crystal; space group; method; predicted band gap [eV]
rhombohedral CoLi3F6; R3; ML-GW (G0W0 from r2SCAN); 5.8
Y16Al15RhO48; P-1; ML-HSE06; 4.3
La2CF2; P-3m1; ML-HSE06; 1.8
triclinic Rb12Sn7Ge6Te6Pb5; P-1; ML-HSE06; 1.6
tetragonal Al2GaNaAs2Te2; I-4m2; ML-HSE06+D3; 1.5
triclinic C14H4N4F6; P-1; ML-DD-RSH-CAM with r2SCAN's spin-orbit coupling; 4.6
tetragonal Zr3Ge2O10; I4_1/a; ML-HSE06; 5.7
monoclinic Hg7MnMg8Se16; C2/m; ML-HSE06+D3; 1.2
tetragonal Mg4SbBr5; I4_1/amd; ML-HSE06; 2.4
orthorhombic HgPo5; Cmmm; ML-HSE06; 0.0
AlNbN2; P63mc; ML-HSE06; 0.9
tetragonal Ga2CdTe4; I-4; ML-HSE06; 1.9
tetragonal TiSn3O8; I-42m; ML-HSE06; 3.9
orthorhombic Gd2PbTe4; Pnma; ML-HSE06; 1.7
triclinic C7H7N5O2S; P-1; an ML model of an optimally tuned hybrid with spin-orbit coupling; 5.2
NbBS4; C2; ML-G0W0 from HSE06 with spin-orbit coupling; 1.8
monoclinic YCaP; C2; ML-HSE06; 0.0
monoclinic Y2Ca2NaAsS4; C2/m; ML-GW (G0W0 from r2SCAN); 1.7
Ag2ZrBr6; R-3; ML-HSE06; 3.1
CuSbS2; Pnma; ML-DD-r2SCANH with spin-orbit coupling; 1.3
monoclinic HfLi2O3; C2/m; ML-HSE06; 6.4
orthorhombic PaO2F; Cmcm; ML-HSE06; 4.7
orthorhombic AuPd5Sr4P6; Immm; ML-HSE06; 0.0
monoclinic LuKSiS4; P2_1; ML-HSE06+D3; 3.9